Surrogate-model predictions for materials that may not exist (not first-principles results).

Compound, Space group, System, Method, Remark, Result
"non-crystalline Ge–Si–Te–Se (25 at.% Ge, 11 at.% Si, 37 at.% Te and 27 at.% Se)", -, -, an ML model of a learned potential, -, mass density (ρ) 4.5 g/cm^3
non-crystalline tantalum tungsten oxide (W/(Ta+W) = 0.19), -, -, ML-r²SCAN with HSE06's shift, a learned potential made the glass; this method failed a lab check, predicted Tauc optical gap 4.3 eV
barium metasilicate, No. 2, N substitutional on O, ML-r²SCAN with HSE06 band edges, further charges may be stable, acceptor ionization energy (0/1−) 2.4 eV
"non-crystalline Ge–Si–Te–Se (13 at.% Ge, 22 at.% Si, 42 at.% Te and 23 at.% Se)", -, -, ML-r²SCAN+D3, a learned potential made the glass, predicted energy gap excluding band tails 1.4 eV
"InxGa1−xAs (x = 0.875)/InxGa1−xSb (x = 0.125), pseudomorphic on In0.75Al0.25As(001)", -, -, ML-HSE06 with spin–orbit coupling, this method failed a lab check, conduction band offset ΔE_c (positive if lower in the first layer) 0.9 eV
BaAuScTe2S, No. 63, "Au interstitial migration, ion charge: 1, path: the easiest", ML-r²SCAN+rVV10 on a learned potential's paths, -, diffusion barrier 0.4 eV
CsKTlAs, Imm2, -, ML-r²SCAN+rVV10, -, conduction-band effective mass 0.6 m_0
P63/mmc Mo2GaC(0001) on R3m MoS2(0001), -, -, ML-r²SCAN+rVV10 with HSE06 band edges, this method failed a lab check, φ_Bn 0.6 eV
PbCdGeS4, No. 82, Ge on the S site, ML-r²SCAN with HSE06 band edges, further charges may be stable, acceptor ionization energy (0/1−) 1.6 eV
Fm-3m RbCl(100) on Pnma YF3(010), -, -, ML-r²SCAN+rVV10 with HSE06 band edges, -, valence band offset ΔE_v (positive if lower in the substrate) 2.9 eV
TiO2-terminated SrTiO3(001) (cubic perovskite type)–K(110) interface, -, -, ML-r²SCAN+rVV10, this method failed a lab check, W_sep 1.1 J m⁻²
"CuGaS2(110) on a RuSb2(010) substrate, lattice match 2", -, -, ML-r²SCAN+rVV10 with HSE06 band edges, -, valence band offset ΔE_v (positive if lower in the substrate) -0.3 eV